Machine-learning estimates, not calculations

Q: What does ML-estimated HSE06 give for Y on Mo's site next to interstitial S in 2H-MoS2 in P63/mmc?
A: The association energy for Y_{Mo}^{-} + S_{i}^{+} → (Y_{Mo}-S_{i})^{0} (> 0 is attractive) is 1.78 eV.

Q: What does estimated HSE06 give for nitrogen replacing oxygen adjacent to the vanadium interstitial in monoclinic hafnium oxide in P21/c?
A: The association energy for N_{O}^{-} + vanadium_{i}^{0} → (N_{O}-vanadium_{i})^{-} (> 0 is attractive) is 0.26 eV.